{"formula": "CuVMn6LaTe10", "sg": "Cmm2, No. 35", "xc": "ML-r2SCAN", "estimated band-gap energy [eV]": 0.13}
{"formula": "ZnCu3Sc4", "sg": "Pmmm, No. 47", "xc": "ML-r2SCAN", "estimated band-gap energy [eV]": 0.00}
{"formula": "ZnV2Th9Si6Se7", "sg": "Fd-3m, No. 227", "xc": "ML-r2SCAN+rVV10", "estimated band-gap energy [eV]": 0.00}
{"formula": "Sr3LaZr4Cu2Sn2Pb6", "sg": "C2/m", "xc": "ML-r2SCAN+rVV10", "estimated band-gap energy [eV]": 0.00}
{"formula": "MoHf2Te2", "sg": "I4/mmm, No. 139", "xc": "ML-r2SCAN", "estimated band-gap energy [eV]": 0.00}
{"formula": "Gd4TiV3O14", "sg": "Pmna", "xc": "ML-r2SCAN+U", "estimated band-gap energy [eV]": 0.61}
{"formula": "Cr5Si3", "sg": "I4/mcm, No. 140", "xc": "ML-PBEsol", "estimated band-gap energy [eV]": 0.00}
{"formula": "BeBaTe2", "sg": "I-42d, No. 122", "xc": "ML-r2SCAN", "estimated band-gap energy [eV]": 1.65}
{"formula": "LiSiB6", "sg": "Cmce, No. 64", "xc": "ML-TASK", "estimated band-gap energy [eV]": 2.27}
{"formula": "Ca3Ge2O7", "sg": "Cmc21", "xc": "ML-r2SCAN", "estimated band-gap energy [eV]": 3.47}
{"formula": "NbY4Ga", "sg": "P21212", "xc": "ML-r2SCAN", "estimated band-gap energy [eV]": 0.00}
{"formula": "Fe3Hf10Dy6C16", "sg": "I4mm, No. 107", "xc": "ML-r2SCAN", "remark": "4f levels left out", "estimated band-gap energy [eV]": 0.00}
{"formula": "Ag2Ca2PSb", "sg": "Pm, No. 6", "xc": "ML-r2SCAN+rVV10", "estimated band-gap energy [eV]": 0.09}
{"formula": "CuAsTeSe", "sg": "Pmc21, No. 26", "xc": "ML-r2SCAN+rVV10", "estimated band-gap energy [eV]": 0.00}
{"formula": "STaIr2", "sg": "P21/m, No. 11", "xc": "ML-PBEsol", "estimated band-gap energy [eV]": 0.00}
{"formula": "Ag2Co3Sb4O14", "sg": "P-1, No. 2", "xc": "ML-r2SCAN+U", "estimated band-gap energy [eV]": 0.68}